Rough figures, taken from calculations and perturbed at random

We ran approximate HSE06 on a La atom occupying an Al site next to Zr substituting for Al in α-Al2O3 and found that its binding energy (positive if they attract) (La_Al(0) + Zr_Al(+1) → La_Al–Zr_Al(+1)) is 0.25 eV.

We ran approximate HSE06 on an empty Zn lattice site as a nearest neighbour of Al occupying one Zn site in wurtzite ZnO and found that its thermodynamic charge transition level (+1/0) from the valence band is 0.74 eV.